Estimated by a model fitted to DFT

Within estimated HSE06, an In atom occupying a Si site beside Ga replacing a Si atom in zircon-type HfSiO4 is found to have an association energy for Ga_Si(0) + In_Si(+1) → Ga_Si–In_Si(+1) of 0.47 eV.

Within ML-estimated HSE06, Li in place of one Al atom next to substitutional Zr on the Al sublattice in α-Al2O3 (R-3c) is found to have a binding energy with pair and constituents neutral of 5.89 eV.

Co at an interstitial site and one Fe atom in place of a host Ga atom side by side in β-Ga2O3 was studied in ML-estimated HSE06, where its defect-pair binding energy for Fe_Ga(0) + Co_i(+2) → Fe_Ga–Co_i(+2) equals 0.11 eV.

The first-neighbour pair formed by Mg occupying one Si site and one As atom in place of a host Si atom in 4H-SiC (P63mc) was studied in ML-HSE06, where its stabilization energy of the pair in As_Si(+1) + Mg_Si(-2) → As_Si–Mg_Si(-1) equals 0.9 eV.

A nearest-neighbor pair of a missing N atom and Mo substituting for B in h-BN was studied in surrogate HSE06, where its binding energy for E_F pinned at the conduction band's bottom equals 4.37 eV.

A C_Y substitution paired with a Cl interstitial in bixbyite Y2O3 was studied in ML-predicted HSE06, where its complex binding energy, C_Y(+2) + Cl_i(+1) → C_Y–Cl_i(+3) equals 0.75 eV.

Within ML-HSE06, an extra Si atom between lattice sites in the first coordination shell of a single Cd atom replacing Si in Si-I is found to have a binding energy, neutral complex from neutral partners of 3.15 eV.

A single In atom replacing Ga and the Si-on-As substitution on neighbouring sites in zinc-blende GaAs (F-43m) was studied in estimated HSE06, where its Fermi-level-dependent binding energy at mid-gap equals -0.04 eV.

Cd on Ga's site next to Sr on Ga's site in zinc-blende GaP was studied in surrogate HSE06, where its complex binding energy for total charge 0 equals 0.45 eV.

Within ML-predicted HSE06, Mo substituting for Zr beside As substituting for Zr in monoclinic ZrO2 (P21/c) is found to have a E_B (neutral) of 0.8 eV.

F at a N site paired with K in place of one Ga atom in wurtzite GaN (P63mc) was studied in ML-HSE06, where its binding energy of the neutral pair equals 6.24 eV.

The H_i defect immediately neighbouring the Br_O substitutional defect in HfZrO4 (Pc) (an ordered alloy) was studied in ML-predicted HSE06, where its binding energy for all-neutral constituents equals 2.9 eV.

Se on the O sublattice and substitutional Sr on the Zn site side by side in wurtzite ZnO (P63mc) was studied in ML-predicted HSE06, where its binding energy (positive if they attract) (Se_O(+2) + Sr_Zn(0) → Se_O–Sr_Zn(+2)) equals 0.25 eV.

A complex of a Ca atom occupying a Ti site and a H interstitial in anatase TiO2 (I41/amd) was studied in ML-HSE06, where its energy released by the reaction Ca_Ti(0) + H_i(+1) → Ca_Ti–H_i(+1) equals 0.19 eV.

Within estimated HSE06, the nearest-neighbour pair of the Cu_i defect and the O vacancy in monoclinic HfO2 is found to have an energy released by the reaction v_O(0) + Cu_i(-1) → v_O–Cu_i(-1) of 1.49 eV.

Within ML-predicted HSE06, Sr on W's site next to Ta on W's site in 2H-WS2 is found to have a binding energy for Sr_W(0) + Ta_W(-1) → Sr_W–Ta_W(-1) of 0.3 eV.